Note: every value here is a machine-learned estimate of the named method's result; none was calculated or measured. Some random noise has been added.

The ML-predicted HSE06 data give the total binding energy (fully separated minus clustered, neutral charge states throughout) for a cluster of two Al and one Bi substituted next to a vacancy in diamond-cubic Ge (No. 227) as 2.9 eV.
ML-predicted HSE06 puts the E_b (positive means attraction) for neutral defects for the niobium-manganese pair (Nb_Si–Mn_i) in zincblende Si0.5Ge0.5 (ordered alloy phase) at 1.61 eV.
The best-site segregation energy that ML-predicted r²SCAN assigns to one Bi atom in place of a host Si atom sitting between the Hf (hcp) film and the Si(100) surface (remark: an idealized interface) is -1.5 eV.
In ML-predicted r2SCAN+rVV10, the relaxed work of separation (impurity left on the energetically preferred surface) associated with a film of Ru(0001) on PbO(001) (litharge type) with O impurities at 5.3e14 cm⁻² at the interface (remark: this method failed a lab check: a work of adhesion's change between two substrates) is 0.8 J/m².
Checked the ML-predicted r²SCAN interface segregation energy (referenced to the dopant inside the semiconductor, negative if the best interface site attracts it) for interstitial F at the interface that Si(111) forms with Ta3Sn (remark: an idealized interface) and got -1.2 eV.
The predicted binding energy of the complex for neutral pair from neutral constituents (isolated defects minus complex) for fluorine at the germanium position adjacent to zirconium at the silicon position in zinc-blende Si0.5Ge0.5 (F-43m, ordered alloy structure), using ML-predicted HSE06, is 3.06 eV.
With exchange and correlation described by ML-predicted HSE06, the complex binding energy (energy released on pairing) for neutral defects for a vacant oxygen site next to tungsten replacing hafnium (VO–WHf) in monoclinic HfO₂ is about 2.05 eV.
Using ML-predicted HSE06, we find that the pair binding energy (energy released on pairing) for neutral pair from neutral constituents for a pair made of oxygen-site carbon and oxygen-site hydrogen (C$_\text{O}$–H$_\text{O}$) in ZrHfO$_{4}$ (Pc, ordered alloy) is 0.5 eV.
